Cs2GaRe(CN)6(410) surface (Fm-3m); ML-r2SCAN+rVV10; surface energy 0.71 J/m²
Y2N (R-3m); ML-r2SCAN+D4; shear modulus 38.0 GPa
Ti2Sn3 (Cmce), one tin and one titanium atom with their lattice sites swapped, charge: 0; ML-r²SCAN; energy to exchange two nearby atoms 2.05 eV
Y2Rh2Cu (Immm); ML-r2SCAN+rVV10; shear modulus 32.7 GPa
monolayer PbI2 on Pb(100); ML-r2SCAN+rVV10; unrelaxed work of separation 0.22 J/m²
a-Si0.5Sn0.5O1.71N0.19 on top of Si; ML-r2SCAN with hybrid band edges (remark: a learned potential made the glass; this method failed a lab check); electron barrier 0.22 eV
amorphous As6Se78Te16; ML-r2SCAN+rVV10 (remark: a learned potential made the glass); density 4.55 g/cm³
Y3Nb–a-HfO2 interface, with 4.5 O/nm² at the interface; ML-r²SCAN (remark: a learned potential made the glass); unrelaxed work of separation 3.78 J/m²
amorphous HfO2-Al2O3-SiO2-MgO (22.9 mol% SiO2, 14.3 mol% Al2O3 and 13.7 mol% MgO, balance HfO2); ML-r2SCAN with HSE06's shift (remark: a learned potential made the glass; this method failed a lab check); estimated Tauc gap 5.86 eV
ErAgS2 (I41md); ML-r2SCAN+rVV10; mean lattice thermal conductivity with one isotope of each element at 300 K by the Boltzmann equation in r2SCAN 1.33 W/(m K)
Pt9Si2Sb (P4/mmm); ML-r²SCAN; bulk modulus 234 GPa
CuAsSe2 (Pnma); ML-r²SCAN; electronic permittivity 17.1
SrCu9Ge2 (I41/amd); ML-r²SCAN; bulk modulus 114 GPa
SnS (stannous sulfide) (P21/m), at T = 300 K; ML-r2SCAN+rVV10; isotopically pure lattice thermal conductivity 1.83 W/(m K)
Pd6GaBi (P2/m); ML-r²SCAN; estimated band gap 0.00 eV
PbPd5 (Pmc21); ML-r2SCAN+rVV10; bulk modulus 165 GPa
Pt(001) bonded to ZnWO4(010); ML-r2SCAN+rVV10 (remark: this method failed a lab check); work of separation 0.91 J/m²
SrZnAl2S5 (P21); ML-HSE06+D3; estimated band gap 4.12 eV
MgGa6Al5Sb3O24 (Cm); ML-r2SCANh (remark: without LO-TO splitting); highest zone-center phonon 857 cm⁻¹
1L GaTe/PdTe2 interface; ML-r2SCAN+rVV10; unrelaxed work of separation 0.26 J/m²
La4AuIn (P21/m); ML-r²SCAN; plasma frequency 2.21 eV
WSe4O5F20 (P-1); ML-DD-r2SCANH with spin-orbit coupling; estimated band gap 9.25 eV
TiNbFe2CoSi (Cmc21); ML-r²SCAN; estimated band gap 0.00 eV
ZrP2O6F2 (P-3m1); ML-r2SCAN+rVV10; shear modulus 30.7 GPa
Pr2Ni(10-1) surface (C2/m); ML-r²SCAN; work function 2.68 eV
Tl2Te4O9 (P-1); ML-r²SCAN; electronic permittivity by r2SCAN 4.57
Si (elemental silicon) (P63/mmc), Ga_Si defect, optimal growth conditions for forming the defect; ML-r2SCAN with HSE06 band edges (remark: further charges may be stable); formation energy with Fermi level in mid gap 0.31 eV
amorphous Si8Se51Te41; ML-r2SCAN+rVV10 (remark: a learned potential made the glass); density 4.78 g/cm³
SrSnO3/LaAl0.5Lu0.5O3 on YLuO3(001); an ML model of a dielectric-dependent hybrid+SOC (remark: this method failed a lab check); electron barrier from the first layer into the second 3.10 eV
β-Al0.25In0.5Ga1.25O3/β-AlIn0.25Ga0.75O3 on β-In0.25Ga1.75O3(010); an ML model of a dielectric-dependent hybrid+SOC (remark: this method failed a lab check); hole barrier from the first layer into the second 0.18 eV
PtPbSe6 (Cmcm); ML-r²SCAN; formation energy -0.22 eV per atom
La(111) bonded to baddeleyite-type ZrO2(001); ML-r2SCAN+rVV10 with HSE06 band edges; electron barrier 0.74 eV